ML estimates for real and hypothetical materials

## monoclinic Al5 In1 S7 Sr1 Te2(110) slab (#15), from the bulk band edges
ML-r²SCAN results
VBM depth below vacuum: 5.86 eV

## monoclinic F4 Li2 Pd1(001) slab (#14), from the bulk band edges
ML-HSE results
VBM depth below vacuum: 7.21 eV

## monoclinic Ag1 Al1 P2 Se6(11-1) slab (#5), from the bulk band edges
ML-r2SCAN+rVV10 results
VBM depth below vacuum: 5.62 eV

## Cs4Ni3F10 (Cmce), (131) surface, from the bulk band edges
ML-HSE results
VBM depth below vacuum: 7.33 eV